Estimates for ideal, clean interfaces

Task: estimate the ML-r²SCAN+rVV10 result for Co(0001) (P6₃/mmc) grown on Y₂C(0001) (R3̄m).
Answer: work of separation 3.4 J/m²

Q: What does ML-r²SCAN+rVV10 give for Ti₈C₅(011̄2) (R3̄m) grown on LaGa₂(101̄2) (P6/mmm)?
A: The work of separation is 2.4 J/m².

Task: estimate the ML-r²SCAN+rVV10 result for Ta₂C(011̄1) (P3̄m1) grown on AlB₂(0001) (P6/mmm).
Answer: work of separation 3.6 J/m²

Task: estimate the ML-r²SCAN+rVV10 result for Fe₂B(001) (I4/mcm) grown on NbSe₃(001) (P2₁/m).
Answer: work of separation 2.2 J/m²

Q: What does ML-r²SCAN+rVV10 give for NbB₂(101̄1) (P6/mmm) grown on Tc(101̄1) (P6₃/mmc)?
A: The work of separation is 4.7 J/m².

Q: What does ML-r²SCAN+rVV10 give for ThIr₅(112̄1) (P6/mmm) grown on MgV₂O₆(001) (C2/m) (remark: this method failed a lab check: work of separation)?
A: The work of separation is 1.7 J/m².

Task: estimate the ML-r²SCAN+rVV10 result for CuBSe₂(110) (I4̄2d) grown on BiTaO₄(010) (Pnna).
Answer: work of separation 0.4 J/m²

Q: What does ML-r²SCAN+rVV10 give for GaN(101̄0) (P6₃mc) grown on CaUO₄(011̄2) (R3̄m)?
A: The work of separation is 1.1 J/m².

Q: What does ML-r²SCAN+rVV10 give for Pm-3m HoMg(100) on Pm-3m HfIr3(100)?
A: The work of separation is 4.7 J/m².

Task: estimate the ML-r²SCAN+rVV10 result for F-43m SiGe(110) on I-42d CuGaSe2(110).
Answer: work of separation 1.8 J/m²

Task: estimate the ML-r²SCAN+rVV10 result for P-43m Cu3TaSe4(110) on P63mc ZnO(11-20).
Answer: work of separation 0.8 J/m²

Task: estimate the ML-r²SCAN+rVV10 result for MoO₂(100) (P4₂/mnm) grown on ZrO₂(100) (P4₂/nmc) (remark: this method failed a lab check: work of separation).
Answer: work of separation 1.2 J/m²

Task: estimate the ML-r²SCAN+rVV10 result for In(101) (I4/mmm) grown on SrAl₄O₇(110) (C2/c) (remark: this method failed a lab check: work of separation).
Answer: work of separation 1 J/m²

Q: What does ML-r²SCAN+rVV10 give for HoRh(110) (Pm3̄m) grown on Ti₆O(101̄0) (P3̄1c)?
A: The work of separation is 3.4 J/m².

Task: estimate the ML-r²SCAN+rVV10 result for PtSn(101̄1) (P6₃/mmc) grown on PtSi(100) (Pnma).
Answer: work of separation 2.6 J/m²

Q: What does ML-r²SCAN+rVV10 give for I4/mmm In(101) on I4/mcm Nb5Ge3(101)?
A: The work of separation is 2.4 J/m².

Task: estimate the ML-r²SCAN+rVV10 result for Ta₅N₆(0001) (P6₃/mcm) grown on BN(0001) (P6₃/mmc) (remark: this method failed a lab check: work of separation).
Answer: work of separation 1 J/m²

Q: What does ML-r²SCAN+rVV10 give for Ti₂AlN(0001) (P6₃/mmc) grown on Mg₃P₂O₈(011) (P2₁/c) (remark: this method failed a lab check: work of separation)?
A: The work of separation is 1.1 J/m².

Q: What does ML-r²SCAN+rVV10 give for Im-3m Cr(111) on P6/mmm BaAg5(10-10)?
A: The work of separation is 2.5 J/m².

Q: What does ML-r²SCAN+rVV10 give for Ag(111) (Fm3̄m) grown on HfSiS(001) (P4/nmm)?
A: The work of separation is 0.8 J/m².

Q: What does ML-r²SCAN+rVV10 give for Pm-3m HoHg(110) on P6/mmm MgB2(10-11)?
A: The work of separation is 2.2 J/m².

Q: What does ML-r²SCAN+rVV10 give for the Cu(001)/TaB(101) interface (remark: this method has passed no lab check, and failed one on pairs that react)?
A: The work of separation is 3.7 J/m².

Task: estimate the ML-r²SCAN+rVV10 result for I-42d MgSiAs2(001) on Pm-3m KTaO3(110).
Answer: work of separation 1.4 J/m²

Q: What does ML-r²SCAN+rVV10 give for Ca(100) (Fm3̄m) grown on Ac(110) (Fm3̄m)?
A: The work of separation is 1.1 J/m².

Q: What does ML-r²SCAN+rVV10 give for the Ce(111)/Li₂SiO₃(100) interface (remark: this method failed a lab check: a work of adhesion's change between two substrates)?
A: The work of separation is 1 J/m².

Task: estimate the ML-r²SCAN+rVV10 result for I4/mmm WSi2(110) on Pm-3m BaMoO3(100).
Answer: work of separation 2.3 J/m²

Q: What does ML-r²SCAN+rVV10 give for Pnnm CrB4(001) on Fm-3m Li3Sb(111) (remark: this method failed a lab check: work of separation)?
A: The work of separation is 1.7 J/m².

Q: What does ML-r²SCAN+rVV10 give for YSi(001) (Cmcm) grown on Sn(100) (I4₁/amd)?
A: The work of separation is 1.5 J/m².

Q: What does ML-r²SCAN+rVV10 give for Ag(100) (Fm3̄m) grown on Zr(0001) (P6₃/mmc)?
A: The work of separation is 3.1 J/m².

Q: What does ML-r²SCAN+rVV10 give for the Li(110)/BeAl₂O₄(100) interface (remark: this method failed a lab check: a work of adhesion's change between two substrates)?
A: The work of separation is 2.1 J/m².

Q: What does ML-r²SCAN+rVV10 give for the Al(111)/Sr-terminated SrZrO₃(101) interface (remark: this method failed a lab check: a work of adhesion's change between two substrates)?
A: The work of separation is 1.2 J/m².

Q: What does ML-r²SCAN+rVV10 give for Ni₂In₃(0001) (P3̄m1) grown on CrB(010) (Cmcm)?
A: The work of separation is 2.9 J/m².